Estimates, from a fitted model

For each compound: ML-estimated Young modulus [gigapascals]; ML-estimated volume per atom [Å³]; ML-estimated thermal conductivity k [W/m·K]; ML-estimated melting temperature [K]; ML-estimated energy of formation [eV/atom]
Fe3.73Ge0.27N0.86 = 159, 10.98, 7.8, 1300, -0.07
Zr3GeC2 = 282, 15.05, 27.0, 2700, -1.02
Ta0.33Fe0.0837Mn0.2513Al0.335 = 250, 14.68, 7.8, 1800, -0.30
Ru₁₂P₅ = 227, 13.23, 5.7, 1800, -0.41
Ti₅P₄ = 222, 14.76, 12.2, 2100, -1.24
Al₃Mg₂ = 74, 19.20, 88, 910, -0.04
Mn0.32PtFe0.68 = 226, 14.14, 43.9, 1800, -0.34
P21/c CsH4C4N2ClO3 = 16.0, 13.63, 1.43, 540, -0.69
CaTiNCl3 = 47.3, 21.5, 1.63, 940, -2.07
C2/m Er₀.₃₃₃₅Sm₀.₃₃₃₅Yb₀.₆₆₇Lu₀.₆₆₇Si₂O₇ = 186, 12.75, 3.93, 2100, -3.52
CaAl₂P₂O₇ = 82, 13.89, 2.86, 1500, -3.06
CrZnNi = 173, 12.55, 22.3, 1400, -0.13
P2₁ K₃Sr₃Zr₁₆N₂ = 59, 27.2, 7.1, 1400, -0.26
Ag₂Se₀.₉₃S₀.₀₇ = 32.9, 20.3, 0.266, 1100, -0.12
TmGe2C = 137, 16.36, 18.0, 1500, -0.35
TeCl₂ (tellurium dichloride) = 21.1, 29.7, 1.22, 480, -0.51